Q: What does ML-r2SCAN meta-GGA give for the (11-20) surface of Mg8BeN6 in P63/mcm?
A: The ionization energy is 3.41 eV.

Task: estimate the ML-r2SCAN meta-GGA result for the (211) surface of potassium orthovanadate (K3VO4) in I-42m, tetragonal.
Answer: ionization energy 4.20 eV

Q: What does ML-r2SCAN+rVV10 give for the (011) surface of Ag2Al2Ga2S8Zn in P-1, triclinic?
A: The ionization energy is 6.24 eV.

Task: estimate the ML-r2SCAN+rVV10 result for the (101) surface of CaLiSb in P4/nmm, tetragonal.
Answer: ionization energy 3.30 eV

Q: What does ML-DFT (PBEsol) give for the (101) surface of Li2TiZnAsO6 in P-4?
A: The ionization energy is 4.76 eV.

Q: What does ML-r2SCAN meta-GGA give for the (201) surface of CaLi4N6Si2Sr2 in C2/m, monoclinic?
A: The ionization energy is 2.69 eV.

Task: estimate the ML-r2SCAN meta-GGA result for the (001) surface of Br3PbTl in Pnma, orthorhombic.
Answer: ionization energy 6.37 eV

Task: estimate the ML-r2SCAN meta-GGA result for the (110) surface of molybdenum trioxide (MoO3) in I41/amd, tetragonal.
Answer: ionization energy 8.24 eV